Estimates for ideal, clean interfaces

Cmcm TiSi2 (021) on top of R3m NiS (02-21); ML-predicted r2SCAN+rVV10; work of separation W_sep: 1.96 J/m^2